Q: What does ML-r2SCAN with hybrid band edges give for the a-GaAlO$_{3}$/4H-SiC insulator-semiconductor interface (remark: a learned potential made the glass; this method failed a lab check)?
A: The conduction-band offset ΔE$_{c}$ (barrier for electrons) is -0.3 eV.

Q: What does ML-r2SCAN with hybrid band edges give for amorphous Mg0.8Sc0.2S1.1 on GaN (remark: a learned potential made the glass; this method failed a lab check)?
A: The conduction-band offset ΔE$_{c}$ (barrier for electrons) is 1.2 eV.